ML-r2SCAN+rVV10 with HSE06 band edges predicts that Pnna GeAsSe(001) with a F-43m BeSe(100) overlayer has a valence offset (film less substrate) of 1.04 eV.
ML-r2SCAN+rVV10 gives Ni(001) on LaScO3(100) (orthorhombic perovskite structure) (remark: this method failed a lab check) a work of separation of 1.83 J/m².
ML-PBEsol predicts that NdAlBi2 (space group No. 20) has a bulk modulus of 59 GPa.
ML-r2SCAN with HSE06's shift predicts that a-Ti17.6Ta15.6O52.1N14.7 (remark: a learned potential made the glass; this method failed a lab check) has an estimated Tauc gap of 3.43 eV.